- largely disordered PtPb on amorphous HfO2 with 4.5 O/nm² between them: ML-r²SCAN (remark: a learned potential made the glass; this method failed a lab check) effective work function 5.26 eV
- Al₀.₅₃Si₀.₃₃Hf₀.₁₄Ox glass: ML-r²SCAN+rVV10 (remark: a learned potential made the glass) density ρ 3.83 g/cm^3
- amorphous Ti68Si17Zn15 oxide: ML-r²SCAN with HSE06's shift (remark: a learned potential made the glass; this method failed a lab check) estimated Tauc gap energy ET 4.16 eV
- Rh₃NiAlO₇ [P6₃, #173]: ML-r²SCAN+U estimated bandgap energy 1.43 eV
- amorphous Ba2Sb2O7 on GaN: ML-r²SCAN with hybrid band edges (remark: a learned potential made the glass; this method failed a lab check) conduction-edge offset (Ba₂Sb₂O₇ minus GaN) 0.78 eV
- Bi(0001)/BeAl₂O₄(100) stack: ML-r²SCAN+rVV10 with HSE06 band edges n-type barrier height 5.26 eV
- Ca₃SeS₃ [P2₁/m, #11]: ML-r²SCAN+rVV10 shear modulus μ 31.2 GPa
- NiPtSiP₂Se [Pca2₁, #29]: ML-r²SCAN+rVV10 shear modulus μ 96 GPa